{"formula": "amorphous Nb60Hf22Y9Ti9 oxide", "xc": "ML-r2SCAN+rVV10", "remark": "a learned potential made the glass", "E [GPa]": 91}
{"formula": "a-S-W-Sb (37 at.% W and 15 at.% Sb, balance S)", "xc": "ML-r2SCAN+rVV10", "remark": "a learned potential made the glass", "E [GPa]": 67}
{"formula": "amorphous silicon aluminum titanium phosphorus oxide (Si0.52Al0.29Ti0.14P0.05O1.88)", "xc": "ML-r2SCAN+rVV10", "remark": "a learned potential made the glass", "E [GPa]": 76}
{"formula": "a-Mo-Si-H (39 at.% Si and 19 at.% H, balance Mo, mass density 2.327 g cm⁻³)", "xc": "ML-r2SCAN+rVV10", "remark": "a learned potential made the glass", "E [GPa]": 180}
{"formula": "a-La-Lu-Al-O (cation ratio La:Lu:Al = 57:27:16)", "xc": "ML-r2SCAN+rVV10", "remark": "a learned potential made the glass", "E [GPa]": 90}
{"formula": "a-Te-S (26 at.% S, balance Te)", "xc": "ML-r2SCAN+rVV10", "remark": "a learned potential made the glass", "E [GPa]": 17.9}
{"formula": "a-Se-Ta (32 at.% Ta, balance Se)", "xc": "ML-r2SCAN+rVV10", "remark": "a learned potential made the glass", "E [GPa]": 40.3}
{"formula": "Al0.69K0.2Sr0.11O1.24 glass", "xc": "ML-r2SCAN+rVV10", "remark": "a learned potential made the glass", "E [GPa]": 78}
{"formula": "amorphous Bi52Ti48 oxide", "xc": "ML-r2SCAN+rVV10", "remark": "a learned potential made the glass", "E [GPa]": 74}
{"formula": "a-Se-Ge-In (33 at.% Ge and 20 at.% In, balance Se)", "xc": "ML-r2SCAN+rVV10", "remark": "a learned potential made the glass", "E [GPa]": 35.9}
{"formula": "amorphous Co75H15O6La4 at 2.341 g/cm³", "xc": "ML-r2SCAN+rVV10", "remark": "a learned potential made the glass", "E [GPa]": 156}
{"formula": "a-AlZrON (20.8 at.% Al, 17.7 at.% Zr, 51.7 at.% O and 9.9 at.% N)", "xc": "ML-r2SCAN+rVV10", "remark": "a learned potential made the glass", "E [GPa]": 151}
{"formula": "a-B-C-Cu-O (38 at.% C, 9 at.% Cu and 8 at.% O, balance B, mass density 2.613 g cm⁻³)", "xc": "ML-r2SCAN+rVV10", "remark": "a learned potential made the glass", "E [GPa]": 303}
{"formula": "Ni-Ti-B amorphous alloy (8 at.% Ti and 8 at.% B, balance Ni)", "xc": "ML-DFT (r2SCAN)", "remark": "a learned potential made the glass; the modulus is about 15% above a fully relaxed glass's", "E [GPa]": 127}
{"formula": "amorphous S79Ba21 oxide", "xc": "ML-r2SCAN+rVV10", "remark": "a learned potential made the glass", "E [GPa]": 36.4}
{"formula": "a-Ge-Te-Se-Zn (21 at.% Te, 16 at.% Se and 10 at.% Zn, balance Ge)", "xc": "ML-r2SCAN+rVV10", "remark": "a learned potential made the glass", "E [GPa]": 43.9}